Crystal, Symmetry, Case, Functional, Remark, Result
amorphous 76.5SnO2·14.8Al2O3·8.6In2O3, -, -, ML-r²SCAN+rVV10, a learned potential made the glass, formation energy -2.06 eV/atom
CaCd7S16Sr8, P-1, -, ML-r2SCAN, -, electronic permittivity by r2SCAN 5.07
"interface of Si0.25Ge0.6875Sn0.0625 with Si1−xGex (x = 0.34375), (001) orientation, at the in-plane lattice constant of Si", -, -, ML-HSE06 + SOC, this method failed a lab check, hole barrier from the first layer into the second 0.58 eV
amorphous S47Si13Zr40, -, -, ML-r²SCAN+rVV10, a learned potential made the glass, density 4.68 g/cm³
P3Sc2Y(013) slab, Immm, -, ML-RPBE, -, adsorption energy of CO by RPBE -0.48 eV
AgAu on amorphous ZrO2, -, -, ML-r2SCAN, a learned potential made the glass, unrelaxed work of separation 0.57 J/m²
B8O2Sc5Ti, P2/m, -, ML-HSE06, -, estimated band gap 0.00 eV
amorphous 72.6SiO2·24.8Al2O3·2.5Sc2O3, -, -, an ML model of a learned potential, -, density 2.44 g/cm³
V(110) on a LaGaO3(010) (orthorhombic perovskite type) substrate, -, -, ML-r²SCAN+rVV10, this method failed a lab check, work of separation 3.71 J/m²
amorphous Sn51Co30Ga19 oxide, -, -, ML-r²SCAN+rVV10, a learned potential made the glass, formation energy -1.80 eV/atom
Pt(111) on MoN-ended MoN(11−20) (δ-MoN structure), -, -, ML-r²SCAN+rVV10, this method failed a lab check, work of separation 3.78 J/m²
Mg4Sb2S, I-42d, at 300 K, ML-r²SCAN+rVV10, -, isotopically pure lattice thermal conductivity 1.81 W/(m K)
Ce3N2(10-11) slab, P-3m1, -, ML-r²SCAN+D4, -, surface energy 1.03 J/m2
monoclinic Bi2Se3O10(100)/monoclinic SrNb2O6(010) heterojunction, -, -, ML-r²SCAN+rVV10 with HSE06 band edges, -, valence offset (film less substrate) -0.15 eV
cubic ScPdSb(110)/α-CaF2(110) heterojunction, -, -, ML-r²SCAN+rVV10 with HSE06 band edges, -, valence offset (film less substrate) 6.86 eV
PbBi2Te2S2 bilayer, -, -, ML-r²SCAN+rVV10, this method failed a lab check, work of separation 0.291 J/m²
Zn2ZrO4, Cmmm, -, ML-r2SCAN, -, bulk modulus 133 GPa
Ag2O7TeW, P-1, -, ML-r2SCAN, -, hole mass 5.6 m_e
a-Zr39Sb20Te28S13, -, -, ML-r²SCAN+rVV10, a learned potential made the glass, density 5.83 g/cm³
"interface of Si0.59375Ge0.28125Sn0.125 with Si1−xGex (x = 0.03125), (001) orientation, at the in-plane lattice constant of Si0.5Ge0.5", -, -, ML-HSE06 + SOC, this method failed a lab check, electron barrier from the first layer into the second -0.36 eV
amorphous Al69La26Ti5 oxide, -, -, ML-r²SCAN+rVV10, a learned potential made the glass, density 4.22 g/cm³
WS2 monolayer in contact with In(101), -, -, ML-r²SCAN+rVV10 with HSE06 band edges, this method failed a lab check, electron barrier 0.35 eV
CrHg2O5, C2/m, -, ML-r2SCAN, -, electronic permittivity 4.63
CoSiV6, Pnma, -, ML-r2SCAN, -, estimated band gap 0.00 eV
AgK2Sb, Cmcm, point defect Se_Sb, ML-r²SCAN+rVV10 with HSE06 band edges, further charges may be stable, transition level above valence band (+1/0) 1.59 eV
AgILu2O6(110) slab, Pa-3, -, ML-r²SCAN+U, -, surface energy 0.86 J/m2
BaSr2FeO4, Cmcm, "(131) surface, from the bulk band edges", ML-r2SCAN, -, ionization potential 2.61 eV
Co(0001) on a Li2O(111) (antifluorite type) substrate, -, -, ML-r²SCAN+rVV10 with HSE06 band edges, -, electron barrier 5.21 eV
C12H6N4, C2/c, -, ML-r²SCAN+rVV10, -, electron effective mass 3.6 m_e
Ba8LiMg2Mo4O24V, I4/mmm, -, ML-r²SCAN+U, -, formation energy -2.83 eV/atom
O3PdSr, Cmcm, -, ML-r2SCAN, -, electron effective mass 1.49 m_e
Al2MgN4Si, I-42m, point defect H_i, "an ML model of the study of a defect (r²SCAN, against HSE06's band edges)", further charges may be stable, "defect's formation energy in mid-gap, under the growth that favours it 1.49 eV"